Output of a DFT surrogate for known or invented materials (not first-principles results)

[ML-r2SCAN+rVV10] K4Ag13 (space group P-62c, No. 190): DOS(EF) = 0.285 per eV per atom
[ML-DFT (r2SCAN)] Cd2GaBiPd2O (space group Pmma, No. 51): single-crystal elastic constant C12 = 84 GPa
[ML-r2SCAN+rVV10] Bi4Sb2Se9 (space group Cm): zero-point energy = 19.3 meV/atom
[ML-DFT (r2SCAN)] ZnV2O6 (space group C2/m, No. 12): θ_Debye = 443 K
[ML-r2SCAN shifted to the HSE06 gap] AlSi2C2N (space group Cmc21, No. 36): n at 589 nm = 2.39
[ML-DFT (r2SCAN)] ordered Ba2SiSn0.25Ge1.75 (space group C2/m, No. 12): R at λ = 633 nm = 40.6 %
[ML-DFT (r2SCAN)] HfRuIn5 (space group P4/mmm, No. 123): longitudinal elastic wave velocity (vl) = 4.00 km s⁻¹
[ML-DFT (r2SCAN)] ordered Ti2Sn0.5Ge0.5As0.5P0.5 (space group Cmcm, No. 63): single-crystal elastic constant C44 = 67.8 GPa